amorphous Sn87W4Al5Si4 oxide
functional: ML-r²SCAN with HSE06's shift
remark: a learned potential made the glass; this method failed a lab check
n(633 nm): 2.040

a-(La2O3)0.65(HfO2)0.333(In2O3)0.017
functional: ML-r²SCAN with HSE06's shift
remark: a learned potential made the glass; this method failed a lab check
n(633 nm): 2.075